In(001)/trigonal La2O3(0001) junction / ML-r2SCAN+rVV10 (remark: this method failed a lab check) / work of separation (WoS): 0.6 J/m²
Mg3Sb2(10-11)/TmN(100) junction / ML-r2SCAN+rVV10 (remark: this method failed a lab check) / work of separation (WoS): 0.9 J/m²